Properties predicted by machine learning for real and hypothetical materials

ML-r2SCAN + spin-orbit coupling run on BiI5Na2O15 (Aem2, no. 39) finished: k-linear conduction-band spin-splitting coefficient = 0.3671 eV Å
ML-r2SCAN + spin-orbit coupling run on apatite-type Ba10O24P6S finished: k-linear conduction-band spin-splitting coefficient = 0.0000 eV Å
ML-r2SCAN + spin-orbit coupling run on CdF7Ta (P21/m, no. 11) finished: k-linear conduction-band spin-splitting coefficient = 0.0000 eV Å
ML-r2SCAN + spin-orbit coupling run on Bi2GaLiRb2 (Ibam, no. 72) finished: k-linear conduction-band spin-splitting coefficient = 0.0000 eV Å
ML-r2SCAN + spin-orbit coupling run on BiMgF5 (Immm) finished: k-linear conduction-band spin-splitting coefficient = 0.0000 eV Å
ML-r2SCAN + spin-orbit coupling run on AgCl9Cs2P2 (P-3m1, no. 164) finished: k-linear conduction-band spin-splitting coefficient = 0.0000 eV Å
ML-r2SCAN + spin-orbit coupling run on O6PbRb2Te2 (R-3m, no. 166) finished: k-linear conduction-band spin-splitting coefficient = 0.0000 eV Å
ML-r2SCAN + spin-orbit coupling run on I3Li2Rb (Immm, no. 71) finished: k-linear conduction-band spin-splitting coefficient = 0.0000 eV Å